Estimated by a model fitted to DFT

C on S's site next to Ca on W's site in 2H-WS2 in P63/mmc was studied in surrogate HSE06, where its complex binding energy with E_F at the conduction band's bottom equals -0.67 eV.
As at a site normally held by C immediately neighbouring Li substituting for Si in 4H-SiC in P63mc was studied in ML-estimated HSE06, where its binding energy for As_C(+1) + Li_Si(-2) → As_C–Li_Si(-1) equals 1.82 eV.